Values estimated by a neural network for known or invented materials.

[ML-r²SCAN] CuZn2InS4 (copper zinc indium sulfide) (space group I-42m), Cu–Zn antisite pair, charge: 0: swap energy ΔE_swap for two nearby atoms = 0.22 eV
[ML-r²SCAN] Cu2RhO4 (space group R3), Cu and Rh on each other's sites, charge: 0: swap energy ΔE_swap for two nearby atoms = 0.62 eV
[ML-r²SCAN] PbY2ZrO6 (lead yttrium zirconium oxide) (space group C2), Pb–Zr antisite pair, charge: 0: swap energy ΔE_swap for two nearby atoms = 1.25 eV
[ML-r²SCAN] Ge3ZrO8 (space group P-1), Ge–Zr antisite pair, charge: 0: swap energy ΔE_swap for two nearby atoms = 1.14 eV
[ML-r²SCAN] ScZrSe3 (scandium zirconium selenide) (space group P-6c2), Sc–Zr antisite pair, charge: 0: swap energy ΔE_swap for two nearby atoms = 0.08 eV
[ML-r²SCAN] Pd3CuAs8 (palladium copper arsenide) (space group P-6m2), Cu–Pd antisite pair, charge: 0: swap energy ΔE_swap for two nearby atoms = 0.23 eV
[ML-r²SCAN] SrRhGa3 intermetallic (space group Cmcm), Ga–Rh antisite pair, charge: 0: swap energy ΔE_swap for two nearby atoms = 0.88 eV
[ML-r²SCAN] Nb2W2O11 (space group C2/m), Nb and W on each other's sites, charge: 0: swap energy ΔE_swap for two nearby atoms = 0.73 eV
[ML-r²SCAN] Pd13Se2 (palladium selenide) (space group P-1), Pd–Se antisite pair, charge: 0: swap energy ΔE_swap for two nearby atoms = 1.01 eV
[ML-r²SCAN] NiSi (nickel silicide) (space group Cmcm), Si–Ni antisite pair, charge: 0: swap energy ΔE_swap for two nearby atoms = 2.25 eV
[ML-r2SCAN+rVV10] ordered CaTe0.2Se0.8 (space group I4/m), Te–Ca antisite pair, charge: 0: swap energy ΔE_swap for two nearby atoms = 7.40 eV
[ML-r²SCAN] Hf6Si7 (space group R-3m), Si and Hf on each other's sites, charge: 0: swap energy ΔE_swap for two nearby atoms = 3.41 eV
[ML-r²SCAN] Ag3PtSi4 (silver platinum silicide) (space group P21/m), Ag–Pt antisite pair, charge: 0: swap energy ΔE_swap for two nearby atoms = 0.29 eV
[ML-r²SCAN] Ti3Co2Zn intermetallic (space group P4/mmm), Zn–Co antisite pair, charge: 0: swap energy ΔE_swap for two nearby atoms = 0.20 eV
[ML-r²SCAN] ScAu3N4 (scandium gold nitride) (space group Cm), Au–Sc antisite pair, charge: 0: swap energy ΔE_swap for two nearby atoms = 2.16 eV
[ML-r²SCAN] Ni2V2O7 (nickel vanadium oxide) (space group Fdd2), Ni–V antisite pair, charge: 0: swap energy ΔE_swap for two nearby atoms = 2.58 eV
[ML-r2SCAN+rVV10] InCo3Se3 (indium cobalt selenide) (space group P63/m), In–Co antisite pair, charge: 0: swap energy ΔE_swap for two nearby atoms = 2.26 eV
[ML-r²SCAN] Na2Ge2O5 (space group Ima2), Na–Ge antisite pair, charge: 0: swap energy ΔE_swap for two nearby atoms = 3.06 eV
[ML-r²SCAN] CaRuGa4 intermetallic (space group Pmma), Ru–Ga antisite pair, charge: 0: swap energy ΔE_swap for two nearby atoms = 1.55 eV
[ML-r²SCAN] FrReF6 (francium rhenium fluoride) (space group R-3m), F–Fr antisite pair, charge: 0: swap energy ΔE_swap for two nearby atoms = 3.93 eV
[ML-r²SCAN] ordered TiGe0.5Si1.5 (space group C2221), Ge–Si antisite pair, charge: 0: swap energy ΔE_swap for two nearby atoms = -0.05 eV
[ML-r²SCAN] Al16GeAs15 (space group I-43m), As–Ge antisite pair, charge: 0: swap energy ΔE_swap for two nearby atoms = -0.08 eV
[ML-r2SCAN+rVV10] AgScSe2 (space group I-42d), Ag and Sc on each other's sites, charge: 0: swap energy ΔE_swap for two nearby atoms = 1.08 eV
[ML-r²SCAN] SrSc2LaPt intermetallic (space group P4/mmm), Sc–Sr antisite pair, charge: 0: swap energy ΔE_swap for two nearby atoms = 1.06 eV